Estimated by a model fitted to DFT

compound, functional, remark, work of separation (WoS) [J/m²]
tetragonal Mo5Ge3 (100) with a tetragonal Mo2N (101) overlayer, ML-estimated r2SCAN+rVV10, -, 3.77
I41/amd SrCu2O2(100) on 4H SiC(11-20), ML-estimated r2SCAN+rVV10, -, 2.53
hexagonal BeO (10-10) with a cubic TaIr3 (100) overlayer, ML-estimated r2SCAN+rVV10, this method failed a lab check: work of separation, 1.58
wurtzite-derived Zn2PN3 (100) with a hexagonal NbB2 (11-20) overlayer, ML-estimated r2SCAN+rVV10, this method failed a lab check: work of separation, 1.59
face-centered cubic Pt (111) with a Cu3Au-type NbIr3 (100) overlayer, ML-estimated r2SCAN+rVV10, -, 5.75
hexagonal Dy (10-11) with a hexagonal close-packed Os (10-11) overlayer, ML-estimated r2SCAN+rVV10, -, 4.31
rhombohedral Ni3S2 (10-11) with a tetragonal Pt3Ge (101) overlayer, ML-estimated r2SCAN+rVV10, -, 1.84
tetragonal SnO2 (100) with a face-centered cubic Rh (111) overlayer, ML-estimated r2SCAN+rVV10, this method failed a lab check: work of separation, 1.64